Estimates for ideal, clean interfaces

crystal	functional	remark	work of separation [J/m²]
monoclinic Ni₅Ge₃(110)/cubic HoTl(110) interface	ML-predicted r2SCAN+rVV10	-	2.8
rhombohedral RbTbS₂(10-14)/monoclinic ZrS₃(001) interface	ML-predicted r2SCAN+rVV10	-	0.3
P63/mmc VP(10-10) on P4/nmm SrTiN2(001)	ML-predicted r2SCAN+rVV10	this method failed a lab check: work of separation	0.7
AlB2-type YSi₂(11-20)/cubic Rb₂PtCl₆(110) interface	ML-predicted r2SCAN+rVV10	this method failed a lab check: work of separation	0.6
Pnma SrRuO3(010) on Fm-3m Ag(100)	ML-predicted r2SCAN+rVV10	-	1.8
hexagonal Zr(10-11)/cubic KCl(100) interface	ML-predicted r2SCAN+rVV10	this method failed a lab check: work of separation	0.5
hcp Lu(10-11)/tetragonal Co₂B(101) interface	ML-predicted r2SCAN+rVV10	-	4.4
hexagonal Nb₃S₄(10-10)/zinc-blende BeTe(110) interface	ML-predicted r2SCAN+rVV10	this method failed a lab check: work of separation	0.9
P63/mmc Cr2AlC(10-10) on Imm2 Cu2SnTe3(010)	ML-predicted r2SCAN+rVV10	-	1.2
tetragonal TaO₂(110)/orthorhombic Ca₃SiO(110) interface	ML-predicted r2SCAN+rVV10	this method failed a lab check: work of separation	1.9
V(110)/B-terminated ZrB₂(0001)	ML-predicted r2SCAN+rVV10	this method has passed no lab check, and failed one on pairs that react	6.8
β-TeO₃(11-20)/trigonal HfS₂(0001) interface	ML-predicted r2SCAN+rVV10	-	0.9
P63/mmc Cd(10-10) on Pm-3m NbRh3(100)	ML-predicted r2SCAN+rVV10	-	3.3
tetragonal CuAu(101)/cubic HoTe(100) interface	ML-predicted r2SCAN+rVV10	-	1.7
tetragonal AgInS₂(101)/tetragonal KrF₂(112) interface	ML-predicted r2SCAN+rVV10	-	1.1
cubic Mo₃Si(100)/tetragonal InGaSb₂(100) [zincblende (110)] interface	ML-predicted r2SCAN+rVV10	this method failed a lab check: work of separation	2.5
Chevrel-phase Mo₃Te₄(10-11)/cubic HoTl(110) interface	ML-predicted r2SCAN+rVV10	-	1.6
tetragonal Sm₂O₂Te(103)/orthorhombic LaYO₃(100) interface	ML-predicted r2SCAN+rVV10	-	1.3
orthorhombic SiS₂(100)/monoclinic ZnSiO₃(100) interface	ML-predicted r2SCAN+rVV10	-	0.3
hexagonal Mg(10-10)/hcp Os(10-11) interface	ML-predicted r2SCAN+rVV10	-	3.5
P-6m2 TaN(10-11) on Pm-3m YMg(100)	ML-predicted r2SCAN+rVV10	-	3.2